Machine-learning estimates, not calculations

We ran estimated hybrid DFT (HSE06) on C on Al's site next to Re on Al's site in α-Al2O3 (space group R-3c) (remark: shallow levels aren't counted) and found that its (3+/4+) transition level above the valence band is 0.92 eV.
When Ge incorporated on the Si sublattice complexed with Al incorporated on the Si sublattice in β-carborundum is calculated with surrogate hybrid DFT (HSE06), the binding energy (> 0 is attractive) for neutral defects is -0.05 eV.